Approximate values from a learned model for known or invented materials (not first-principles results).

Calculations on Ba15Sr2MgGe7Rh49 (P-4m2, No. 115) with ML-r2SCAN meta-GGA yield an elastic constant C12 of 70 GPa.
With ML-r2SCAN meta-GGA, we obtain for Zr10MoBi5 intermetallic (I422, No. 97) a Poisson's ratio of 0.309.
With ML-r2SCAN meta-GGA, we obtain for the strontium rhodium germanide Sr8Rh2Ge (C2/m, No. 12) a Fermi-level density of states of 0.594 per eV per atom.
With ML-r2SCAN meta-GGA, we obtain for Sc2TaNi2Pt intermetallic (P-6m2, No. 187) a small-sphere absorption in water over the 400–700 nm range of 13.1 μm²/μm³.
With ML-r²SCAN+rVV10, we obtain for Mg(N2H4)3(NO3)2 (P-3c1) an electron effective mass m_n* (density of states) of 8.6 m_e.
With ML-r2SCAN meta-GGA, we obtain for AcAtClF (R3m, No. 160) a r²SCAN bandgap excluding SOC of 3.53 eV.
With ML-r2SCAN meta-GGA, we obtain for VRh2Sn2 intermetallic (I4/mmm, No. 139) a mean interband ε″ (800–2500 nm) of 35.0.
Calculations on Li4Ba3Al8 intermetallic (C2/m, No. 12) with ML-r2SCAN meta-GGA yield a Fermi velocity v_F (rms) of 4.08 ×10⁵ m/s.
Calculations on MgTl4CdSn2I8 (I-42m, No. 121) (at 300 K) with ML-r²SCAN+rVV10 yield a median relaxation time τ of the heat carriers of 4.6 ps.
With ML-r2SCAN meta-GGA, we obtain for Cu2MoO2F6 (C2, No. 5) a lattice vibrational free energy at 200 K of 42.7 meV atom⁻¹.
Calculations on the copper palladium phosphide Cu2Pd8P (Immm, No. 71) with ML-r2SCAN meta-GGA yield an interband contribution to ε_2 at 1.5 eV of 27.1.
With ML-r²SCAN+rVV10, we obtain for BaB2Te4 (P4/nbm, No. 125) a lattice vibrational free energy at 100 K of 30.9 meV atom⁻¹.
Calculations on Pt2PdGa intermetallic (P4/mmm, No. 123) with ML-r2SCAN meta-GGA yield a T_lum (film thickness 10 nm) of 12.0 %.
With ML-HSE06+SOC, we obtain for the InGaAs (In fraction 0.3125)/GaAsP (P fraction 0.1875) interface on a (110) InP substrate an estimated bandgap of In0.3125Ga0.6875As of 0.56 eV.
With ML-r²SCAN+rVV10, we obtain for CsCdInBr6 (P-31c) a cohesive energy of the solid of 2.76 eV/atom.
With ML-r²SCAN+U shifted to the HSE06 gap, we obtain for the potassium calcium gallium oxide KCaGaO3 (C2/c, No. 15) a birefringence value (Δn) at λ = 589 nm of 0.039.
With ML-HSE06+D3, we obtain for Bi2Se5 (C2/c) an estimated minimum direct energy gap of 1.04 eV.
With ML-r2SCAN meta-GGA, we obtain for the barium copper niobium oxide BaCu3NbO5 (P1, No. 1) an energy separation between the two highest valence bands of 0.320 eV.
Calculations on CsK2Li3Cr3O12 (R3, No. 146) with ML-r2SCAN meta-GGA yield a highest longitudinal piezoelectric constant e of 0.17 C/m2.
Calculations on CaFe2Zn10 intermetallic (Fmmm, No. 69) with ML-r2SCAN meta-GGA yield a fractional change in magnetic moment per fractional change in volume of 0.79.
With ML-r2SCAN meta-GGA, we obtain for the thallium calcium gallium fluoride TlCaGaF6 (P312, No. 149) an effective hole mass for density of states calculations of 2.22 m_e.
With ML-r²SCAN+rVV10, we obtain for OTe6Cl3 (R-3c, No. 167) an effective hole mass for density of states calculations of 3.04 m_e.
With ML-r2SCAN meta-GGA, we obtain for the rubidium strontium fluoride RbSrF3 (Pm-3m, No. 221) a lattice vibrational free energy at 200 K of -3.3 meV atom⁻¹.
Calculations on GeSi2S6 (C2/c) (at 300 K) with ML-r2SCAN meta-GGA yield a frequency below which phonons contribute 90% of κ_L of 138 cm⁻¹.